Ce4Rh12Ag [Im-3m] was studied in ML-r²SCAN, where its reflectance (dip in reflectance) equals 50.5 %.
NaO3 [Imm2, orthorhombic] was studied in ML-r2SCAN and HSE06, where its largest thickness coupling k2 equals 7.54 %.
SrRu6Bi4 [P-6m2, hexagonal] was studied in ML-r²SCAN, where its highest plasma frequency equals 3.50 eV.
Within ML-r²SCAN, Ti2V2Co3 [R-3m, rhombohedral] is found to have a spin polarisation of current of 10 %.
CaMn4TeCl14 [P3m1, trigonal] was studied in ML-r2SCAN+rVV10, where its distance to the next valence band equals 0.022 eV.
Within ML-r²SCAN, ordered Ba1.5Sr1.5O4 [Ccc2, orthorhombic] is found to have a widest phonon gap of 276 cm-1.
Sr3Nd2O8 [R-3m, rhombohedral] was studied in ML-r2SCAN shifted to the HSE06 gap, where its refractive index at 589 nm (along c) equals 1.92.
SbPtPdSi2 [P4/nmm, tetragonal] was studied in ML-r²SCAN, where its permittivity at 633 nm (ε1) equals -0.6.
KNa2CaLu2ZnF13 [P2221, orthorhombic] was studied in ML-r²SCAN, where its hole density of states mass equals 15.0 m_e.
Within ML-HSE, C12H9FOSe2 [P21, monoclinic] is found to have a predicted band gap with spin-orbit coupling of 3.03 eV.
Within ML-r²SCAN, Gd3HoGa5HSeO12 [F-43m, cubic] (300 K) is found to have a heat capacity weighted anharmonic linewidth percent of frequency of 2.78.
The point defect O_{S} in Er2HfS5 [Pnma, orthorhombic] was studied in ML-HSE (remark: further charges may be stable; 4f levels left out), where its transition level below conduction band (+1/0) equals 2.06 eV.
Within ML-r²SCAN, Y2RhCu3 [Fmmm, orthorhombic] is found to have a rms Fermi velocity of 4.62 ×10⁵ m/s.
the BiF3(100)/TbAsO4(100) interface was studied in ML-r2SCAN+rVV10 with HSE06 band edges (remark: 4f levels left out), where its conduction offset (film less substrate) equals -0.74 eV.
Within ML-r²SCAN, melilite-type Gd2Be2GeO7 is found to have an electron Frohlich coupling of 3.67.
the In0.625Ga0.375As0.75Sb0.25/In0.4375Al0.5625As0.9375P0.0625 interface, coherently strained to (001)-oriented InAs was studied in ML-HSE06+SOC, where its predicted second layer's gap equals 1.10 eV.
K2Te5 [P321, trigonal] was studied in ML-r2SCAN+SOC, where its valence spin splitting equals 4.25 meV.
TiAu2Sc9 [P4/mmm, tetragonal] was studied in ML-r²SCAN, where its interband ε2 (0.5 eV) equals 55.
Within ML-r²SCAN, CuMg2GaS4 [I-42m, tetragonal] is found to have an electron polaron binding of 24 meV.
Ba3Ca3Ga2Sb3N3 [P222, orthorhombic] was studied in ML-r²SCAN, where its birefringence equals 0.338.
TiMnPt2Ga2 [P-3m1, trigonal] was studied in ML-r²SCAN, where its states at Fermi level equals 0.437 per eV per atom.
Within ML-r²SCAN, Mn3Ge4RuPtRh2 [Cm] is found to have a magnetisation of 0.630 T.
Within ML-r²SCAN, La2GdNbO6 [Cm] is found to have an elastic constant (C33) of 215 GPa.
Bi4Ti3O12 [Pc] was studied in ML-r2SCAN+U, where its predicted gap slope with log volume equals 1.29 eV.